ML-r2SCAN+rVV10 predicts that Mg2VInGe3N8 in P21 (temperature: 300) has a mean lattice thermal conductivity with one isotope of each element at 300 K by the Boltzmann equation in r2SCAN of 38 W/(m K). ML-r²SCAN predicts that a-SiO2/TbO_x/a-HfO2 (remark: a learned potential made the glass; this method failed a lab check; the HfO2 is largely crystalline) has a threshold shift of -0.410 V. ML-r²SCAN predicts that a-Co–Si–B–P (63 at.% Co, 16 at.% Si, 13 at.% B and 8 at.% P) (remark: a learned potential made the glass) has a density of 7.40 g/cm³. ML-r2SCAN+rVV10 predicts that CaSrBe4N4 in P4/mmm has an energy of formation of -1.27 eV per atom. ML-r²SCAN gives NaLi4TaO5 in C2/m a mean electron mass of 1.72 electron masses. ML-HSE predicts that interstitial Rb in Rb3Zn2F7 in I4/mmm (remark: further charges may be stable) has a transition level above valence band (+1/0) of 6.55 eV. ML-HSE06 + SOC predicts that the InxGa1−xAs (x = 0.8125)–In0.75Al0.25As0.9375P0.0625 heterointerface on AlAs(001) (remark: this method failed a lab check) has an electron barrier from the first layer into the second of 0.35 eV. ML-HSE gives amorphous As11Sb5Te84 (remark: a learned potential made the glass) an estimated gap without tail states of 1.12 eV.